Estimated by a model fitted to DFT

formula & theory & remark & result \\
\hline
P63/mmc Ti(0001) on P21/c Ca3WO6(10-1) & estimated r²SCAN+rVV10 & this method failed a lab check: work of separation & work of separation (WoS) 3.1 J m⁻² \\
R-3m KErTe2(10-14) on P-3m1 SrZn2P2(10-11) & estimated r²SCAN+rVV10 & - & work of separation (WoS) 0.5 J m⁻² \\
cubic ZnS(111)B/MgAl$_{2}$Se$_{4}$(0001) interface & estimated r²SCAN+rVV10 & - & work of separation (WoS) 0.3 J m⁻² \\
Ce(001) on top of Si-terminated Mo$_{3}$Si(110) & estimated r²SCAN+rVV10 & this method has passed no lab check, and failed one on pairs that react & interfacial cleavage energy 3.2 J m⁻² \\
Gd$_{2}$BiO$_{2}$(001)/ScF$_{3}$(110) interface & estimated r²SCAN+rVV10 & this method failed a lab check: work of separation & work of separation (WoS) 1.5 J m⁻² \\
Ni$_{3}$S$_{2}$(10-11)/InSe(0001) (P6$_{3}$/mmc) interface & estimated r²SCAN+rVV10 & this method failed a lab check: work of separation & work of separation (WoS) 0.4 J m⁻² \\
Cu$_{3}$Al(100)/V$_{5}$Si$_{3}$(101) interface & estimated r²SCAN+rVV10 & - & work of separation (WoS) 3.4 J m⁻² \\
Pm-3m HoRh(110) on R-3m CdCl2(0001) & estimated r²SCAN+rVV10 & this method failed a lab check: work of separation & work of separation (WoS) 0.7 J m⁻² \\
HfO$_{2}$(001) (Pbca)/PbS(110) interface & estimated r²SCAN+rVV10 & - & work of separation (WoS) 0.5 J m⁻² \\
LuIr$_{2}$(100)/ZrSe$_{3}$(001) interface & estimated r²SCAN+rVV10 & this method failed a lab check: work of separation & work of separation (WoS) 1.7 J m⁻² \\
Li(110)/PrMg$_{2}$(100) interface & estimated r²SCAN+rVV10 & - & work of separation (WoS) 1.3 J m⁻² \\
Sc$_{3}$InN(110)/PtS$_{2}$(0001) interface & estimated r²SCAN+rVV10 & this method failed a lab check: work of separation & work of separation (WoS) 2.2 J m⁻² \\